Surrogate-model predictions for materials that may not exist (not first-principles results)

At the ML-r²SCAN with HSE06 band edges level, W_Ta in aluminum tantalate (AlTaO4) (#12) (remark: further charges may be stable) shows a trap level Et − Ev (+/0) of 3.96 eV.

At the ML-HSE06 level, Mn_Ta in CuTaO3 (#12) (remark: further charges may be stable) shows a trap level Et − Ev (+/0) of 0.01 eV.

At the ML-DD-RSH-CAM level, V_O in AgCuSc2O4 (#187) (remark: further charges may be stable) shows a trap level Et − Ev (+/0) of 1.56 eV.

At the ML-r²SCAN with HSE06 band edges level, interstitial N in Ca7GeN6 (Pbcn) (remark: further charges may be stable) shows a trap level Et − Ev (+/0) of 1.28 eV.

At the ML-HSE06 level, Zr on Y's site in BaY2O4 (Pnma) (remark: further charges may be stable) shows a trap level Et − Ev (+/0) of 4.74 eV.

According to ML-DD-RSH-CAM, I_Te in zinc telluride (ZnTe) (remark: further charges may be stable) has a trap level Et − Ev (+/0) of 2.69 eV.

At the ML-HSE06 level, O_N in SrTiN2 (#129) (remark: further charges may be stable) shows a trap level Et − Ev (+/0) of 1.99 eV.

According to ML-r²SCAN with HSE06 band edges, P_i in Ba3Al2P4 (#15) (remark: further charges may be stable) has a trap level Et − Ev (+/0) of 0.59 eV.